Estimates, from a fitted model

For each compound: ML-estimated heat of formation [eV per atom]; ML-estimated volume per atom [Å³]
ThSi0.8Ti0.2O4: -3.64, 13.32
Ca3US6: -2.04, 24.2
ThLa3HN4: -1.56, 17.01
thorium dinitride (ThN2): -1.49, 13.70
USeS4: -0.92, 24.3
In2U (Cmmm): -0.23, 25.2
NpSiS4: -1.32, 22.6
UAu3 (Pm-3m): -0.36, 19.56